Machine-learning estimates, not calculations

| compound | functional | remark | work of separation W_sep [J/m2] |
|---|---|---|---|
| hexagonal TaB2(10-12)/orthorhombic BaSiO3(001) | ML-predicted r2SCAN+rVV10 | this method failed a lab check: work of separation | 1.4 |
| cubic Ba3SnO(110)/orthorhombic GdAlO3(100) | ML-predicted r2SCAN+rVV10 | this method failed a lab check: work of separation | 0.7 |